These calculated values have been blurred a little, so none is exact.

According to approximate HSE06 + spin-orbit coupling, the conduction-band offset (AlP0.1875Sb0.8125 minus In0.75Al0.25P0.5Sb0.5) for the In0.75Al0.25P0.5Sb0.5/AlSb0.8125P0.1875 heterojunction, pseudomorphic on InAs(001) equals about 0.3 eV.
Approximate HSE puts the binding energy (> 0 is attractive) for neutral defects for the H_i-H_i associate in A-La2O3 at 4.12 eV.
The approximate r²SCAN functional places the highest transition state energy for dopant hopping for diffusion of the N_P-V_P complex in zinc-blende InP (No. 216, -1 charge state) at about 2.20 eV.
Result for diffusion of the Ti_Ag-V_Ag complex in fcc Ag (No. 225), approximate r²SCAN level, Eb(sol–vac) (attraction positive): -0.02 eV.
The table lists the approximate HSE binding energy (> 0 is attractive) for EF = Ev + Eg/2 for the C_Si-Hf_Si associate in α-quartz SiO2 (remark: C_Si–Hf_Si can rearrange into a lower defect) as 0.68 eV.
When diffusion of the F_O-V_O complex in monoclinic HfO2 (No. 14, +3 charge state) (remark: The guest and the vacancy have formal charges of one sign, so they may repel, and be kept together only by the definition) is treated with approximate HSE, the highest transition state energy for dopant hopping is about 0.63 eV.
At the approximate r²SCAN level, the highest transition state energy for dopant hopping for diffusion of the Mo_Ru-V_Ru complex in hcp Ru (No. 194) is 1.2 eV.
For the Hf_Ga-S_O associate in monoclinic Ga2O3 (remark: Hf_Ga–S_O(+5) may not be converged; the host may rearrange around Hf_Ga–S_O(+5); S_O(+4) may not be converged; the host may rearrange around S_O(+4)), we find the approximate PBE0 binding energy (> 0 is attractive) for Hf_Ga⁺¹ + S_O⁺⁴ → (Hf_Ga-S_O)⁺⁵ to be -1.9 eV.
The short answer is that the approximate PBE0 (+1/+2) CTL above the VBM for the F_O-V_O associate in bixbyite In2O3 is about 2.73 eV.
For substitutional Se on Si site 2 (4 Ti and 3 Si neighbors) in layer 1 of the a-Ti0.50Si0.50/Si interface (sample 14), the segregation energy E_seg from the bulk expected from approximate HSE06 (Ansatz, unrelaxed) is -1.80 eV.
The approximate HSE prediction for the energy with respect to the main interfacial site when replacing Ge in the first atomic layer of germanium of substitutional B on the Ge site at the GaAs/Ge(001) interface (1.55 x 10^14 cm^-2) is 0.10 eV.
What does approximate dielectric-dependent hybrid + spin-orbit coupling give for the valence-band offset (BiGa0.5Sc0.5O3 minus BaSnO3) of the BiSc0.5Ga0.5O3/BaSnO3 heterojunction, pseudomorphic on Sr0.5Pb0.5SnO3(001)? about 1.00 eV.
Approximate HSE | Al on Mg's site next to B on Mg's site in MgO (Fm-3m) (remark: Al_Mg–B_Mg can rearrange into a lower defect) | (+1/+2) CTL below the CBM | 1.06 eV
Here the conduction-band offset (phosphorene minus BiI3) for phosphorene on BiI3 is given by approximate r²SCAN+rVV10 with HSE06 band edges as 1.0 eV.
The approximate HSE value of the bulk-to-interface segregation energy ΔE_seg (In0.5Al0.5As bulk reference) for the Sb-for-As or Sb-for-P substitution at the heterointerface of In0.5Al0.5As on (001)-oriented InP (1.43 x 10^14 cm^-2) is about 0.0 eV.
Within the approximate HSE approximation, the metastable (0/+1) CTL above the VBM for the Si_In-H_i associate in zinc-blende InP (No. 216) takes the value 0.88 eV.
Approximate r²SCAN+rVV10 with HSE06 band edges puts the conduction-band offset (TlAlF4 minus SnO) for P4/mmm TlAlF4(001) on P4/nmm SnO(001) at 2.14 eV.
Note that the approximate HSE metastable (0/+1) CTL below the CBM for the N_O-Zr_In associate in bixbyite In2O3 (No. 206) is about 1.5 eV.
